Estimated by a model fitted to DFT

{"formula": "hexagonal GaN", "case": "substitutional S on the N site complexed with interstitial Li", "xc": "ML-predicted hybrid DFT (HSE06)", "Eb for S_N[+] + Liᵢ[+] ⇌ (S_N-Liᵢ)[2+] (energy released on pairing) [eV]": -0.42}
{"formula": "sapphire (Al₂O₃)", "case": "substitutional Ca on the Al site complexed with substitutional W on the Al site", "xc": "surrogate hybrid DFT (HSE06)", "Eb for Ca_Al[-] + W_Al[-] ⇌ (Ca_Al-W_Al)[2-] (energy released on pairing) [eV]": -0.19}
{"formula": "wurtzite AlN", "sg": "P6₃mc, No. 186", "case": "substitutional Ge on the Al site complexed with interstitial Co", "xc": "ML-predicted hybrid DFT (HSE06)", "Eb for neutral pair from neutral constituents (energy released on pairing) [eV]": 1.74}
{"formula": "monoclinic ZrO2", "sg": "P21/c", "case": "Al on Zr's site next to K on Zr's site", "xc": "ML-predicted hybrid DFT (HSE06)", "Eb for Fermi level in the middle of the gap (energy released on pairing) [eV]": 0.39}
{"formula": "alpha-quartz SiO2", "sg": "P3221", "case": "Re on Si's site next to interstitial Cr", "xc": "ML-predicted hybrid DFT (HSE06)", "Eb for Re_Si[2+] + Crᵢ[2+] ⇌ (Re_Si-Crᵢ)[4+] (energy released on pairing) [eV]": -2.41}
{"formula": "4H-SiC", "case": "substitutional In on the C site complexed with substitutional S on the Si site", "xc": "estimated hybrid DFT (HSE06)", "Eb for In_C[-] + S_Si[0] ⇌ (In_C-S_Si)[-] (energy released on pairing) [eV]": 1.44}
{"formula": "Si-I", "case": "substitutional Re complexed with interstitial O", "xc": "surrogate hybrid DFT (HSE06)", "Eb for Re_Si[3+] + Oᵢ[0] ⇌ (Re_Si-Oᵢ)[3+] (energy released on pairing) [eV]": 0.26}
{"formula": "baddeleyite-type HfO₂", "case": "substitutional C on the Hf site complexed with substitutional Ca on the Hf site", "xc": "ML-estimated hybrid DFT (HSE06)", "Eb for C_Hf[0] + Ca_Hf[0] ⇌ (C_Hf-Ca_Hf)[0] (energy released on pairing) [eV]": 1.67}
{"formula": "Si2N2O", "sg": "Cmc21", "case": "La on Si's site next to P on O's site", "xc": "ML-estimated hybrid DFT (HSE06)", "Eb for La_Si[0] + P_O[0] ⇌ (La_Si-P_O)[0] (energy released on pairing) [eV]": 1.64}
{"formula": "β-Si₃N₄", "case": "substitutional Li on the Si site complexed with a N vacancy", "xc": "ML-predicted hybrid DFT (HSE06)", "Eb for neutral pair from neutral constituents (energy released on pairing) [eV]": 5.32}
{"formula": "wurtzite BeO", "case": "substitutional Te on the O site complexed with an O vacancy", "xc": "ML-hybrid DFT (HSE06)", "Eb for Te_O[2+] + V_O[2+] ⇌ (Te_O-V_O)[4+] (energy released on pairing) [eV]": -0.82}
{"formula": "zircon-type HfSiO₄", "case": "substitutional I on the O site complexed with substitutional Mg on the Hf site", "xc": "ML-estimated hybrid DFT (HSE06)", "Eb for I_O[+] + Mg_Hf[2-] ⇌ (I_O-Mg_Hf)[-] (energy released on pairing) [eV]": 1.78}
{"formula": "zinc-blende ZnTe", "case": "substitutional Mg on the Zn site complexed with interstitial Cr", "xc": "surrogate hybrid DFT (HSE06)", "Eb for neutral pair from neutral constituents (energy released on pairing) [eV]": 0.16}
{"formula": "ordered Hf₀.₅Zr₀.₅O₂", "sg": "Pc, No. 7", "case": "substitutional La on the Zr site complexed with interstitial Na, alloy in an ordered configuration", "xc": "surrogate hybrid DFT (HSE06)", "Eb for neutral pair from neutral constituents (energy released on pairing) [eV]": 4.87}
{"formula": "c-BN", "case": "substitutional Cl on the N site complexed with interstitial F", "xc": "ML-predicted hybrid DFT (HSE06)", "Eb for Fermi level at the valence band maximum (energy released on pairing) [eV]": -0.18}
{"formula": "ZnGaInO₄", "sg": "P2/m, No. 10", "case": "substitutional Ca on the In site complexed with substitutional S on the O site, alloy in an ordered configuration", "xc": "ML-estimated hybrid DFT (HSE06)", "Eb for Ca_In[-] + S_O[2+] ⇌ (Ca_In-S_O)[+] (energy released on pairing) [eV]": 0.98}